Neither calculated nor measured, every value below is a machine-learned model's estimate of what the named method would find. Some random noise has been added.

Q: What is the surrogate r2SCAN segregation energy (dopant energy at the best interface site minus that inside the semiconductor) for an interstitial Ru atom in the interfacial region of Zr2Si/Si(111) (remark: an idealized interface)? A: -2.4 eV.
The value we adopt for the surrogate r2SCAN segregation energy (final minus initial energy as the dopant leaves the semiconductor interior for the best interface site) of the Al_Si substitutional defect in the interfacial region of EuSi2/Si(001) (remark: an idealized interface) is -1.2 eV.
What does surrogate r2SCAN give for the dopant segregation energy of one B atom in an interstitial position at an interface site in the TaGe2/Si(110) stack (remark: an idealized interface)? -4.27 eV.
The dopant segregation energy (positive if the dopant prefers the semiconductor interior to every interface site) that surrogate r2SCAN assigns to substitutional In sitting between the EuSi2 film and the Ge(110) surface (remark: an idealized interface) is -1.2 eV.
Estimated dopant segregation energy for an extra Zn atom between lattice sites at an interface site in the Sb/Si(110) stack (remark: an idealized interface) (surrogate r2SCAN): -1.9 eV.
The entry for the Bi-on-Ge substitution at the boundary between Ge(001) and a film of ScPt3 (remark: an idealized interface) records the surrogate r2SCAN segregation energy (best interface site versus semiconductor bulk, negative values favour pile-up) as about -0.6 eV.
Result for Be on a host lattice site in the interfacial region of TaSi2/Ge(110) (remark: an idealized interface), surrogate r2SCAN level, interfacial dopant segregation energy: -0.2 eV.
